Estimates, from a fitted model

# ML-estimated volume per atom [Å^3]; ML-estimated enthalpy of formation ΔH_f [eV/atom]
Co₂TiGa₀.₅Al₀.₅ 12.45 -0.58
Er₂Hf₄Ba₆O₁₇ 15.35 -3.67
NaBrF₆ (Fm3̄m, No. 225) 15.12 -1.42
H₆SBr₂O₅ 13.22 -0.93
Li2Si2S5 20.9 -1.12
Hf₄Ir₂N 16.47 -1.13
TaBa2Se2ClO8 17.32 -2.35
K₅Li₂BiF₁₀ 15.88 -2.81